Surrogate-model predictions for possibly hypothetical materials (not calculations)

[ML-DFT (r2SCAN)] MnTiO4 [Cmmm] (remark: without LO-TO splitting): highest zone-center phonon = 795 cm⁻¹
[ML-r2SCAN+rVV10] Mg2GeSe4 [Pnma] (remark: without LO-TO splitting): highest zone-center phonon = 333 cm⁻¹
[ML-DFT (r2SCAN)] AgBr [P4/mmm] (remark: without LO-TO splitting): highest zone-center phonon = 108 cm⁻¹
[ML-DFT (r2SCAN)] lead diselenide (PbSe2) [I4/mcm] (remark: without LO-TO splitting): highest zone-center phonon = 252 cm⁻¹
[ML-DFT (r2SCAN)] VWO4 [I41md] (remark: without LO-TO splitting): highest zone-center phonon = 812 cm⁻¹
[ML-DFT (r2SCAN)] Sn5S3O2 [P4/nmm] (remark: without LO-TO splitting): highest zone-center phonon = 454 cm⁻¹
[ML-DFT (r2SCAN)] ZnSc2S4 [Imma] (remark: without LO-TO splitting): highest zone-center phonon = 382 cm⁻¹
[ML-r2SCANh] Rb3TlOs2O8 [P-3m1] (remark: without LO-TO splitting): highest zone-center phonon = 936 cm⁻¹
[ML-r2SCAN+rVV10] K3ZrAsS6 [Cm] (remark: without LO-TO splitting): highest zone-center phonon = 428 cm⁻¹
[ML-hybrid DFT (HSE06)] Sr3Dy14S24 [C2] (remark: without LO-TO splitting): highest zone-center phonon = 337 cm⁻¹
[ML-DFT (r2SCAN)] Cd2TeO5 [Cmcm] (remark: without LO-TO splitting): highest zone-center phonon = 771 cm⁻¹
[ML-r2SCAN+U] C6H10CoN2O8 [C2/c] (remark: without LO-TO splitting): highest zone-center phonon = 3552 cm⁻¹
[ML-r2SCAN+U] BaLaGaO4 [I4mm] (remark: without LO-TO splitting): highest zone-center phonon = 590 cm⁻¹
[ML-r2SCAN+rVV10] K2Au2P2Te6 [C2/c] (remark: without LO-TO splitting): highest zone-center phonon = 385 cm⁻¹
[ML-r2SCAN+rVV10] Cs4BaSnI2Br6 [P-1] (remark: without LO-TO splitting): highest zone-center phonon = 140 cm⁻¹
[ML-PBE0] HfC3O8 [I-42m] (remark: without LO-TO splitting): highest zone-center phonon = 1636 cm⁻¹
[ML-DFT (r2SCAN)] CaNb6Ga [Pmn21] (remark: without LO-TO splitting): highest zone-center phonon = 268 cm⁻¹
[ML-DFT (r2SCAN)] Ra2InO3Br [P4/nmm] (remark: without LO-TO splitting): highest zone-center phonon = 541 cm⁻¹
[ML-DFT (r2SCAN)] Gd2VO4(PO4) [I-4m2] (remark: without LO-TO splitting): highest zone-center phonon = 1023 cm⁻¹
[ML-DFT (r2SCAN)] TlFeO(CO3) [P63/m] (remark: without LO-TO splitting): highest zone-center phonon = 1441 cm⁻¹
[ML-DFT (r2SCAN)] FeTeAl12 [Amm2] (remark: without LO-TO splitting): highest zone-center phonon = 421 cm⁻¹
[ML-r2SCAN+rVV10] GeSiAs2 [Cm] (remark: without LO-TO splitting): highest zone-center phonon = 486 cm⁻¹
[ML-DFT (r2SCAN)] AlNbO4 [C2/m] (remark: without LO-TO splitting): highest zone-center phonon = 952 cm⁻¹
[ML-r2SCAN+rVV10] Ni2ZrSe4 [I-42m] (remark: without LO-TO splitting): highest zone-center phonon = 281 cm⁻¹
[ML-r2SCAN+rVV10] CsLiBr2 [P4/nmm] (remark: without LO-TO splitting): highest zone-center phonon = 337 cm⁻¹
[ML-r2SCAN+U] Fe15ScO24 [R-3] (remark: without LO-TO splitting): highest zone-center phonon = 697 cm⁻¹
[ML-DFT (r2SCAN)] Na5TcO6 [C2/m] (remark: without LO-TO splitting): highest zone-center phonon = 711 cm⁻¹
[ML-PBE0] HfV3Sb3Pb3O20 [P-3m1] (remark: without LO-TO splitting): highest zone-center phonon = 945 cm⁻¹
[ML-r2SCAN+U] KMn2TlF8 [Immm] (remark: without LO-TO splitting): highest zone-center phonon = 495 cm⁻¹
[ML-r2SCAN+U] Hf2MnVO8 [Cc] (remark: without LO-TO splitting): highest zone-center phonon = 831 cm⁻¹
[ML-DFT (r2SCAN)] Li2Pt2Ti2O9 [P-3c1] (remark: without LO-TO splitting): highest zone-center phonon = 724 cm⁻¹
[ML-DFT (r2SCAN)] Y3RhTe [R-3m] (remark: without LO-TO splitting): highest zone-center phonon = 184 cm⁻¹